Properties predicted by machine learning:

compound & theory & remark & threshold shift [V] \\
\hline
stack with a mixed oxide of aluminum (75%) and gallium (25%) between amorphous SiO$_{2}$ and amorphous HfO$_{2}$ & ML-r2SCAN meta-GGA & a learned potential made the glass; this method failed a lab check; the HfO2 is largely crystalline & 0.20 \\
stack with a mixed oxide of lanthanum (50%) and tantalum (50%) between amorphous SiO$_{2}$ and amorphous HfO$_{2}$ & ML-r2SCAN meta-GGA & a learned potential made the glass; this method failed a lab check; the HfO2 is largely crystalline & -0.36 \\
amorphous SiO2/HfO2 with an oxide layer of 75% Yb and 25% Gd & ML-r2SCAN meta-GGA & a learned potential made the glass; this method failed a lab check; the HfO2 is largely crystalline & -0.33 \\
stack with a mixed oxide of gallium (50%) and molybdenum (50%) between amorphous SiO$_{2}$ and amorphous HfO$_{2}$ & ML-r2SCAN meta-GGA & a learned potential made the glass; this method failed a lab check; the HfO2 is largely crystalline & -0.02 \\
stack with a mixed oxide of scandium (50%) and barium (50%) between amorphous SiO$_{2}$ and amorphous HfO$_{2}$ & ML-r2SCAN meta-GGA & a learned potential made the glass; this method failed a lab check; the HfO2 is largely crystalline & -0.87 \\
amorphous SiO2/HfO2 with an oxide layer of 75% Ba and 25% Ga & ML-r2SCAN meta-GGA & a learned potential made the glass; this method failed a lab check; the HfO2 is largely crystalline & -1.06 \\
stack with a mixed oxide of molybdenum (75%) and ytterbium (25%) between amorphous SiO$_{2}$ and amorphous HfO$_{2}$ & ML-r2SCAN meta-GGA & a learned potential made the glass; this method failed a lab check; the HfO2 is largely crystalline & -0.18 \\
stack with a mixed oxide of dysprosium (75%) and lutetium (25%) between amorphous SiO$_{2}$ and amorphous HfO$_{2}$ & ML-r2SCAN meta-GGA & a learned potential made the glass; this method failed a lab check; the HfO2 is largely crystalline & -0.35 \\